Ba8Al2SnRu3Rh24 in P-43m / ML-r2SCAN meta-GGA / estimated band gap with spin-orbit coupling 0.00 eV
IrMnTe4 in Cm / ML-r2SCAN+rVV10 / estimated band gap with spin-orbit coupling 0.00 eV